Estimates, from a fitted model

# ML-estimated thermal conductivity [W/(m K)]; ML-estimated atomic volume [Å³]; ML-estimated bulk modulus [GPa]; ML-estimated melting point [kelvins]; ML-estimated highest phonon frequency [THz]
Ca3Yb6Gd2Tl2Te16 | 0.75 32.9 37 1452 5.7
Ca3FeS5 | 1.64 22.3 53 1416 12
SiTe3Zr | 1.40 29.8 29 1216 14
TeSeCl4 (P21/c) | 0.68 29.8 12 415 11
RbTa6PbCl18 | 1.34 24.1 29 914 12
SiNiP2 (I-42d) | 15.3 15.23 130 1224 14
Ca2Cr3Si4Br3O13 | 3.11 13.90 78 1719 30
SPH3O7 | 1.63 10.72 28 518 93